Approximate values: calculated results with some random noise added.

Within approximate HSE06 hybrid DFT, the impurity energy in bulk germanium relative to bulk silicon for the Ge/Si(110) heterostructure with an interfacial Ge or Si atom replaced by N (1.59 x 10^14 cm^-2) (remark: another sort of site lies lower) comes to about 0.36 eV.
For the energy of partitioning from InP into In0.5Al0.5As of the fluorine interstitial at the interface between In0.5Al0.5As and the InP(001) substrate (1.43 x 10^14 cm^-2), approximate HSE06 hybrid DFT yields -0.70 eV.
The approximate HSE06 hybrid DFT value of the transfer energy from bulk Si to bulk Si0.5Ge0.5 for interstitial fluorine at the interface of Si0.5Ge0.5 grown on (110)-oriented silicon (1.19 x 10^14 cm^-2) (remark: the alloy is an ordered stand-in) is -0.01 eV.
For interstitial oxygen at the interface of Si0.5Ge0.5 grown on (110)-oriented silicon (1.19 x 10^14 cm^-2) (remark: the alloy is an ordered stand-in), we find the approximate r2SCAN meta-GGA transfer energy from bulk Si to bulk Si0.5Ge0.5 to be -0.21 eV.
Q: What is the approximate r2SCAN meta-GGA energy of partitioning from In0.5Ga0.5P into In0.5Al0.5P for Mn substituting for Al, Ga or In at the In0.5Al0.5P/In0.5Ga0.5P(001) interface (1.55 x 10^14 cm^-2)? A: 0.04 eV.
If approximate r2SCAN meta-GGA is used for S substituting for Ge or Si at the Si0.75Ge0.25/Si(110) heterointerface (1.19 x 10^14 cm^-2) (remark: the alloy is an ordered stand-in), the resulting transfer energy from bulk Si to bulk Si0.75Ge0.25 is about -0.02 eV.
For the Ge/Si(110) heterostructure with an interfacial Ge or Si atom replaced by Zn (1.59 x 10^14 cm^-2), the impurity energy in bulk germanium relative to bulk silicon at the approximate HSE06 hybrid DFT level of theory is about -1.03 eV.
The approximate r2SCAN meta-GGA value of the transfer energy from bulk Si to bulk Si0.5Ge0.5 for Se substituting for Ge or Si at the Si0.5Ge0.5/Si(110) heterointerface (1.19 x 10^14 cm^-2) (remark: the alloy is an ordered stand-in) is about -0.07 eV.
For the transfer energy from bulk Si to bulk Si0.5Ge0.5 of Li as an interstitial at the interface of Si0.5Ge0.5 on Si(110) (1.19×10¹⁴ per cm²) (remark: the alloy is an ordered stand-in), approximate HSE06 hybrid DFT yields about -0.09 eV.
Estimated energy of partitioning from InP into In0.5Ga0.5As for the hydrogen interstitial at the interface between In0.5Ga0.5As and the InP(001) substrate (1.43 x 10^14 cm^-2) (approximate HSE06 hybrid DFT): about 0.0 eV.
For the energy of partitioning from GaAs into AlAs for N in place of As at the interface of AlAs on GaAs(001) (1.56×10¹⁴ per cm²), the approximate HSE06 hybrid DFT value is -1.1 eV.
Approximate r2SCAN meta-GGA puts the transfer energy from bulk Si to bulk Si0.75Ge0.25 for interstitial hydrogen at the interface of Si0.75Ge0.25 grown on (001)-oriented silicon (1.69 x 10^14 cm^-2) (remark: the alloy is an ordered stand-in) at about 0.0 eV.
Next is interstitial lithium at the interface of Si0.5Ge0.5 grown on (111)-oriented silicon (1.95 x 10^14 cm^-2) (remark: the alloy is an ordered stand-in), where approximate r2SCAN meta-GGA puts the transfer energy from bulk Si to bulk Si0.5Ge0.5 at 0.0 eV.
The predicted energy of partitioning from InP into In0.5Al0.5As for Si in place of Al or In at the interface of In0.5Al0.5As on InP(001) (1.43×10¹⁴ per cm²), using approximate HSE06 hybrid DFT, is 0.1 eV.
The value we adopt for the approximate HSE06 hybrid DFT impurity energy in bulk germanium relative to bulk silicon of Na as an interstitial at the interface of Ge on Si(110) (1.59×10¹⁴ per cm²) is about -0.4 eV.
At the approximate HSE06 hybrid DFT level, the energy of partitioning from GaN into In0.25Ga0.75N for the Be-on-Ga or Be-on-In substitutional defect at the interface of In0.25Ga0.75N on (0001) GaN (2.85 x 10^14 cm^-2) is -0.4 eV.
If you need the energy of partitioning from GaAs into In0.5Ga0.5P for the B-on-Ga or B-on-In substitutional defect at the interface of In0.5Ga0.5P on (001) GaAs (1.56 x 10^14 cm^-2), approximate r2SCAN meta-GGA gives about -0.05 eV.
